Machine-learning estimates, not calculations

compound, method, remark, work of separation [J m-2]
P63/mmc CrSb(0001) on R3m InSe(0001), ML-estimated r2SCAN+rVV10, this method failed a lab check: work of separation, 1.69
Ti3SiC2(0001)/RuAl(100), ML-estimated r2SCAN+rVV10, -, 7.21